Surrogate-model predictions

According to ML-estimated HSE06, substitutional Ga on the C site in the first coordination shell of the N_i defect in 4H-SiC has a reaction energy gain for Ga_C(+1) + N_i(+1) → Ga_C–N_i(+2) of 1.31 eV. At the ML-predicted HSE06 level, the Cu_Ga-Mg_Ga complex in hexagonal GaN shows a neutral binding energy of 0.37 eV. At the ML-estimated HSE06 level, P on the Si site next to a Zn atom occupying a Si site in β-Si3N4 shows a binding energy in the neutral charge state of 5.03 eV. At the ML-estimated HSE06 level, the Ga_Si-Zn_Si pair in zinc-blende SiGe (F-43m) (an ordered alloy) (remark: shallow levels aren't counted) shows a transition level for -1/-2 relative to the VBM of 0.36 eV. According to ML-estimated HSE06, the Cd_Si-Sn_Si pair in diamond cubic Si (Fd-3m) has a pair binding energy (Cd_Si(-2) + Sn_Si(0) → Cd_Si–Sn_Si(-2)) of -0.09 eV. At the ML-estimated HSE06 level, Bi on Ge's site next to interstitial Li in germanium shows a binding energy of the neutral pair of 0.06 eV. According to ML-HSE06, Ga substituting for O paired with Ga on the Si site in orthorhombic Si2N2O has a binding energy (positive if they attract) (Ga_O(+1) + Ga_Si(-1) → Ga_O–Ga_Si(0)) of 1.56 eV. According to surrogate HSE06, one Ti atom in place of a host Sn atom next to substitutional Hf on the Sn site in rutile SnO2 (P42/mnm) has a binding energy (positive if they attract) (Hf_Sn(0) + Ti_Sn(0) → Hf_Sn–Ti_Sn(0)) of 0.14 eV. According to ML-predicted HSE06, a Be_In substitution next to substitutional Ge on the In sublattice in bixbyite In2O3 (remark: shallow levels aren't counted) has a location of ε(+1/0) above the valence band edge of 0.96 eV. At the ML-estimated HSE06 level, a nearest-neighbor pair of titanium on the gallium site and silver replacing a gallium atom in β-Ga2O3 (remark: shallow levels aren't counted) shows a +2/+1 ionization level above the VBM of 0.27 eV. According to ML-predicted HSE06, the nearest-neighbour configuration of interstitial Cu and Mg on the Sc sublattice in bixbyite Sc2O3 (remark: shallow levels aren't counted) has a transition level above valence band (+2/+1) of 0.67 eV. According to ML-predicted HSE06, an extra, interstitial H atom beside Al in place of one Ga atom in zinc-blende GaAs (remark: shallow levels aren't counted) has a transition level above valence band (+1/-1) of 0.83 eV.